Surrogate-model predictions

| Formula | Theory | Remark | Interfacial work of separation [J/m²] |
|---|---|---|---|
| B2 TbMg(110)/monoclinic SrGa₄O₇(001) junction | surrogate r2SCAN+rVV10 | this method failed a lab check: work of separation | 2.54 |
| cubic V₃Sb(110)/CsCl-type ThTe(110) junction | surrogate r2SCAN+rVV10 | - | 2.97 |
| hexagonal TiB₂(101̄2)/cubic NiAl(110) junction | surrogate r2SCAN+rVV10 | - | 3.2 |
| perovskite Ti₃AlN(110)/cubic K₂PtCl₆(110) junction | surrogate r2SCAN+rVV10 | this method failed a lab check: work of separation | 2.32 |
| cubic ScS(100)/tetragonal Ba₂OTe(001) junction | surrogate r2SCAN+rVV10 | this method failed a lab check: work of separation | 0.41 |
| P63/mmc Zr(0001) on Fm-3m AcH2(111) | surrogate r2SCAN+rVV10 | - | 2.06 |
| cubic BAs(110)/cubic Li₃Sb(110) junction | surrogate r2SCAN+rVV10 | - | 0.96 |
| rhombohedral RbHoSe₂(0001)/rhombohedral Cs₂O(0001) junction | surrogate r2SCAN+rVV10 | - | 0.45 |
| R-3m B(10-11) on C2/m Y2Si2O7(010) | surrogate r2SCAN+rVV10 | - | 2.29 |
| NaCl-type HoS(100)/orthorhombic Sr₂Si(100) junction | surrogate r2SCAN+rVV10 | this method failed a lab check: work of separation | 0.74 |
| fcc Rh(100)/cubic Li₂Te(110) junction | surrogate r2SCAN+rVV10 | this method failed a lab check: work of separation | 1.76 |
| rhombohedral Pt₂Te₃(0001)/hexagonal Zr₅Si₃(0001) junction | surrogate r2SCAN+rVV10 | - | 1.99 |
| hexagonal TiSe(101̄0)/monoclinic TaSb₂(201̄) junction | surrogate r2SCAN+rVV10 | - | 0.7 |
| cubic CoSi₂(111)/tetragonal HfH₂(112) junction | surrogate r2SCAN+rVV10 | - | 2.66 |
| antiperovskite Ti₃AlC(100)/fcc Au(100) junction | surrogate r2SCAN+rVV10 | - | 3.88 |
| cubic FeNi₃(111)/tetragonal Sr₄As₂O(101) junction | surrogate r2SCAN+rVV10 | this method failed a lab check: work of separation | 1.56 |
| cubic ZrB₁₂(111)/orthorhombic Ag₃Sn(100) junction | surrogate r2SCAN+rVV10 | - | 2.05 |
| P63/mmc Re(10-10) on Pnma CaSnO3(010) | surrogate r2SCAN+rVV10 | this method failed a lab check: work of separation | 2.4 |
| orthorhombic CaTi₂O₄(001)/MoSi2-type TaNi₂(112) junction | surrogate r2SCAN+rVV10 | - | 2.15 |
| hexagonal PdTe(101̄0)/rhombohedral IrF₃(101̄4) junction | surrogate r2SCAN+rVV10 | this method failed a lab check: work of separation | 1.75 |
| hexagonal Sr(0001)/β-Mo₂N(001) junction | surrogate r2SCAN+rVV10 | - | 1.78 |
| P21/m Ir4Si5(001) on Fm-3m Th(111) | surrogate r2SCAN+rVV10 | - | 3.75 |
| orthorhombic ZrPtGe(001)/bcc Mo(110) junction | surrogate r2SCAN+rVV10 | - | 4.1 |
| cubic Fe(110)/cubic AgSbF₆(110) junction | surrogate r2SCAN+rVV10 | this method failed a lab check: work of separation | 1.16 |
| Fm-3m SnF3(100) on I-42d CdSiAs2(101) | surrogate r2SCAN+rVV10 | - | 0.47 |
| cubic AlAs(100)/cubic BaTe(100) junction | surrogate r2SCAN+rVV10 | - | 0.72 |
| hexagonal Zr₅Si₃(0001)/cubic Pd₃Sn(100) junction | surrogate r2SCAN+rVV10 | - | 4.4 |
| P-3m1 MgBr2(0001) on Fm-3m NaI(100) | surrogate r2SCAN+rVV10 | - | 0.17 |
| tetragonal VNi₃(101)/cubic CoSi₂(111) junction | surrogate r2SCAN+rVV10 | - | 4.91 |
| monoclinic Gd₃BiO₃(001)/rhombohedral YOF(011̄2) junction | surrogate r2SCAN+rVV10 | - | 1 |
| orthorhombic Ru₅Si₃(010)/cubic YP(100) junction | surrogate r2SCAN+rVV10 | - | 2.54 |
| P63/mmc Os(10-11) on Cmcm ScGe(001) | surrogate r2SCAN+rVV10 | - | 4.03 |